AlGaO4Zn (space group No. 63), Al_i defect; ML-r²SCAN with HSE06 band edges (remark: further charges may be stable); (0/-1) defect level above the top of the valence band 4.4 eV
Cu3VTe4 (space group P-43m), C on Te's site; ML-r²SCAN+rVV10 with HSE06 band edges (remark: further charges may be stable); (0/-1) defect level above the top of the valence band 0.2 eV
Ba2Se4Si (space group No. 11), Al_Si defect; ML-HSE06 (remark: further charges may be stable); (0/-1) defect level above the top of the valence band 0.6 eV
AlF6Na3 (space group No. 33), F_i defect; ML-r²SCAN with HSE06 band edges (remark: further charges may be stable); (0/-1) defect level above the top of the valence band 3.0 eV
K2Pd3S4 (space group No. 70), V_S defect; ML-r²SCAN+rVV10 with HSE06 band edges (remark: further charges may be stable); (0/-1) defect level above the top of the valence band 1.9 eV
N2NaTa (space group No. 189), Ta_Na defect; ML-r²SCAN with HSE06 band edges (remark: further charges may be stable); (0/-1) defect level above the top of the valence band 2.3 eV
Ag2AuBiS4 (space group No. 152), V_Ag defect; ML-r²SCAN with HSE06 band edges (remark: further charges may be stable); (0/-1) defect level above the top of the valence band 0.0 eV
ordered ZnTe0.25Se0.75 (space group No. 215), At_Te defect; ML-HSE06 (remark: further charges may be stable); (0/-1) defect level above the top of the valence band 2.3 eV